Learned estimates of DFT results for real and hypothetical materials.

Ba4Au3Ir in Pmm2, #25 | ML-DFT-r2SCAN | single-crystal elastic constant C66: 17 GPa